# Properties predicted by machine learning for real and hypothetical materials (not first-principles results)

Calculations on HfO2-Al2O3-MgO glass (molar ratio 58.2:21.2:20.6) with ML-DFT (r2SCAN) (remark: a learned potential made the glass) yield a zero-frequency dielectric constant of 14.4.
With ML-hybrid DFT (HSE06), we obtain for the point defect Ga_i in GaThTe3 [R-3, rhombohedral] (remark: further charges may be stable) a (0/1+) CTL above the VBM of 1.32 eV.